Calculated results with some random noise added

| compound | symmetry | case | method | remark | result |
|---|---|---|---|---|---|
| α-Al2O3 | - | C on the O sublattice immediately neighbouring substitutional Cl on the O site | approximate HSE06 | C_O–Cl_O(+7) has rearranged away from the named sites; C_O–Cl_O(+7) may not be converged; C_O–Cl_O(+5) may not be converged; the host may rearrange around C_O–Cl_O(+5); the host may rearrange around C_O–Cl_O(+7) | ε(+7/+5) referenced to the valence band edge 0.49 eV |
| monoclinic HfO2 | P21/c | N_O-V_O complex | approximate HSE06 | the host may rearrange around N_O–v_O(+7); N_O–v_O(+7) may not be converged; N_O–v_O(+6) may not be converged | +7/+6 transition level relative to the CBM (downward) 5.58 eV |
| ZB GaAs | - | Si-on-Ga substitution and substitutional Si on the Ga site on neighbouring sites | approximate HSE06 | - | binding energy of the complex formed via Si_Ga(+1) + Si_Ga(+1) → Si_Ga–Si_Ga(+2) -0.09 eV |
| wurtzite ZnO | P63mc | single Sn atom replacing Zn in the first coordination shell of substitutional N on the O site | approximate HSE06 | - | binding energy (positive if they attract) (between neutral defects) 2.62 eV |
| bixbyite In2O3 | - | mobile interstitial Co [+3] | approximate r2SCAN | At the highest saddle the closed shell isn't the lowest electronic state; If the spin changes on the way, to 2 unpaired electrons, the barrier in r2SCAN in the smaller cell could be as low as 1.27 eV; If the spin changes on the way, to 4 unpaired electrons, the barrier in r2SCAN could be as low as 1.04 eV; If the spin changes on the way, to 4 unpaired electrons, the barrier in HSE06 could be as low as 0.83 eV | energy barrier for diffusion (excluding formation) (in all three dimensions) 1.88 eV |
| zinc-blende InP | F-43m | C_P-Zn_In complex | approximate HSE06 | C_P–Zn_In(+2) can rearrange into a lower defect; the host may rearrange around C_P–Zn_In(+2) | +2/-1 level below the conduction band minimum 1.06 eV |
| wurtzite BeO | P63mc | Li on Be's site next to a vacancy of O | approximate HSE06 | - | energy of the 0/-1 transition above the valence band top 4.97 eV |
| monoclinic ZrO2 | - | Y-on-Zr substitution and Y occupying one Zr site side by side | approximate HSE06 | the host may rearrange around Y_Zr–Y_Zr(+2); the host may rearrange around Y_Zr–Y_Zr(+1) | +2/+1 level below the conduction band minimum 4.42 eV |
| zircon-type HfSiO4 | - | F on the O sublattice directly beside N substituting for O | approximate HSE06 | F_O–N_O(+5) may not be converged; the host may rearrange around F_O–N_O(+5) | transition level for +5/+3 relative to the VBM 0.76 eV |
| HfZrO4 | Pc | Mg on the Hf sublattice with W at a site normally held by Hf as its nearest neighbour, an ordered alloy | approximate HSE06 | the host may rearrange around Mg_Hf–W_Hf(+3); the host may rearrange around Mg_Hf(+1); a lower state of Mg_Hf(+1) may be missing | binding energy (positive if they attract) (Mg_Hf(+1) + W_Hf(+2) → Mg_Hf–W_Hf(+3)) 0.59 eV |
| tetragonal GeO2 | - | substitutional As on the Ge sublattice paired with a N atom occupying an O site | approximate HSE06 | - | binding energy for As_Ge(+1) + N_O(-1) → As_Ge–N_O(0) 0.58 eV |
| TiN | Fm-3m | Si_Ti + V_Ti complex, rock-salt | approximate r2SCAN | The lowest form has the vacancy as far from the guest as the definition allows, so they may repel, and be kept together only by the definition | migration energy (in all three dimensions) 3.41 eV |
| tetragonal SrTiO3 | - | diffusing W interstitials, q = +6 | approximate HSE06 | In r2SCAN a form with the displaced host atom further from the guest, or the host further rearranged, lies up to 0.1 eV below the lowest compact form | rate-limiting migration barrier (in all three dimensions) 3.34 eV |
| SiC | P63mc | interstitial Cl atoms carrying total charge +1, 4H | approximate r2SCAN | - | migration barrier (within the (0 0 1) plane) 2.38 eV |
| c-BN | - | C in place of one B atom next to C replacing a B atom | approximate HSE06 | - | binding energy of the pair in charge state 0 1.4 eV |
| β-Si3N4 | - | O on N's site next to Si on N's site | approximate HSE06 | - | equilibrium binding energy at the valence band's top -0.78 eV |
| α-quartz SiO2 | - | single P atom replacing Si in the first coordination shell of Hf occupying one Si site | approximate HSE06 | Hf_Si–P_Si(-1) has rearranged away from the named sites; the host may rearrange around Hf_Si–P_Si(-1) | +1/-1 thermodynamic level below the CBM 2.38 eV |
| rutile SnO2 | - | Mg atom occupying a Sn site | approximate HSE06 | - | thermodynamic 0/-1 level above the valence band 1.12 eV |
| diamond-cubic Ge | Fd-3m | first-neighbour pair formed by one Ga atom in place of a host Ge atom and the S-on-Ge substitution | approximate HSE06 | - | ε(+1/0) − E_V 0.88 eV |
| wurtzite AlN | - | Ca occupying one Al site and the Ca-on-Al substitution on neighbouring sites | approximate HSE06 | - | binding energy of the complex formed via Ca_Al(-1) + Ca_Al(0) → Ca_Al–Ca_Al(-1) 0.45 eV |
| Ag | Fm-3m | interstitial O diffusion, fcc | approximate r2SCAN | - | kinetic barrier to long-range diffusion (in all three dimensions) 0.77 eV |
| bixbyite Sc2O3 | - | F on O's site next to F on O's site | approximate HSE06 | - | pair binding energy at total charge +2 0.31 eV |
| 2H-MoS2 | - | nearest-neighbor pair of selenium in place of one sulfur atom and a C_S substitution | approximate HSE06 | - | binding energy associated with C_S(0) + Se_S(0) → C_S–Se_S(0) -0.09 eV |
| cubic BAs | F-43m | nearest-neighbor pair of a missing boron atom and arsenic in place of one boron atom | approximate HSE06 | - | binding energy (positive if they attract) (As_B(+1) + v_B(-1) → As_B–v_B(0)) 2.23 eV |